ML-r2SCAN+rVV10 predicts that the Tl(0001)/pseudobrookite-type Ta₃N₅(110) interface (remark: this method failed a lab check) has a work of separation of 0.72 J/m2.